Surrogate-model predictions

- tetragonal MnIr(101)/trigonal Ta₂N(0001) interface: ML-estimated r2SCAN+rVV10 work of separation W_sep 5.3 J m-2
- Pm-3m MgPd(100) on P-3m1 HfS2(0001): ML-estimated r2SCAN+rVV10 (remark: this method failed a lab check: work of separation) work of separation W_sep 1.2 J m-2
- Ca(111) on N-ended Ta2N(0001) (ε-Fe2N structure): ML-estimated r2SCAN+rVV10 (remark: this method has passed no lab check, and failed one on pairs that react) work of separation W_sep 2.6 J m-2
- Pm-3m NbO(100) on I-42d AgGaS2(101): ML-estimated r2SCAN+rVV10 (remark: this method failed a lab check: work of separation) work of separation W_sep 2 J m-2
- Sr(111) on Mo2N(001) (anti-anatase structure): ML-estimated r2SCAN+rVV10 (remark: this method has passed no lab check, and failed one on pairs that react) work of separation W_sep 1.7 J m-2
- cubic Pt(100)/orthorhombic Sr₂Ge(010) interface: ML-estimated r2SCAN+rVV10 (remark: this method failed a lab check: work of separation) work of separation W_sep 3.5 J m-2
- R-3m PdCoO2(0001) on Pm-3m TbZn(111): ML-estimated r2SCAN+rVV10 work of separation W_sep 5.1 J m-2
- P63/mmc LaSeF(10-14) on F-43m VFeSb(110): ML-estimated r2SCAN+rVV10 work of separation W_sep 1.7 J m-2
- hexagonal Cr₂AlC(101̄0)/cubic NdS(100) interface: ML-estimated r2SCAN+rVV10 work of separation W_sep 1.2 J m-2
- cubic Co(100)/hexagonal Zr₂InN(0001) interface: ML-estimated r2SCAN+rVV10 work of separation W_sep 4.7 J m-2
- tetragonal CdGeAs₂(100)/tetragonal Mg₂NF(001) interface: ML-estimated r2SCAN+rVV10 work of separation W_sep 0.9 J m-2
- orthorhombic NiSi(011)/orthorhombic Fe₃C(010) interface: ML-estimated r2SCAN+rVV10 work of separation W_sep 3.6 J m-2
- cubic PdCu₃(111)/hexagonal LaZn₅(0001) interface: ML-estimated r2SCAN+rVV10 work of separation W_sep 3.4 J m-2
- hexagonal Zr(101̄1)/hexagonal Hf(101̄1) interface: ML-estimated r2SCAN+rVV10 work of separation W_sep 4.1 J m-2
- tetragonal Ca₄As₂O(001)/cubic InP(110) interface: ML-estimated r2SCAN+rVV10 work of separation W_sep 0.6 J m-2
- Pm-3m TiRu(111) on Cmcm NiB(110): ML-estimated r2SCAN+rVV10 work of separation W_sep 4.8 J m-2
- tetragonal YB₄(100)/rhombohedral SrCN₂(011̄2) interface: ML-estimated r2SCAN+rVV10 (remark: this method failed a lab check: work of separation) work of separation W_sep 1.2 J m-2
- tetragonal Ir₃Si(001)/tetragonal Pt₂Si(100) interface: ML-estimated r2SCAN+rVV10 work of separation W_sep 4.1 J m-2
- hexagonal Mo₂GaC(0001)/hexagonal MoSe₂(0001) interface: ML-estimated r2SCAN+rVV10 (remark: this method failed a lab check: work of separation) work of separation W_sep 1.5 J m-2
- hexagonal AlTi₄N₃(0001)/tetragonal TaO₂(100) interface: ML-estimated r2SCAN+rVV10 work of separation W_sep 4.3 J m-2
- orthorhombic SrNbO₃(100)/cubic LaCd(100) interface: ML-estimated r2SCAN+rVV10 work of separation W_sep 1.7 J m-2
- cubic Pb(100)/rhombohedral BaNiF₆(101̄0) interface: ML-estimated r2SCAN+rVV10 (remark: this method failed a lab check: work of separation) work of separation W_sep 1.5 J m-2
- tetragonal Sn(101)/rhombohedral NaYS₂(0001) interface: ML-estimated r2SCAN+rVV10 (remark: this method failed a lab check: work of separation) work of separation W_sep 0.3 J m-2
- hexagonal YSi₂(101̄0)/hexagonal NbB₂(0001) interface: ML-estimated r2SCAN+rVV10 work of separation W_sep 4 J m-2